Estimates, from a fitted model

compound | ML-estimated Debye θ [K]
Ni$_4$Sb$_{4.3}$Sn$_{7.7}$, 250
GeMgS$_3$, 330
As$_2$Ba$_2$CuNi$_2$O$_2$, 260
Ru$_{0.82}$Au$_{0.18}$, 420
B$_4$Ge, 890
Pt$_3$Sb$_2$Yb, 190
SrCu3Ir4O12 [Im-3], 390
P$_4$Sr, 280
HfTaV, 200
AlTe$_3$, 160
HfPSnTaV [Im$\bar{3}$m], 310
As$_2$Ca$_2$CuMg$_2$O$_2$, 360
As$_2$BaCrRu, 260
Ni$_2$Rb, 200
AlCu4Sc, 390
Ba$_2$O$_6$RuSi, 360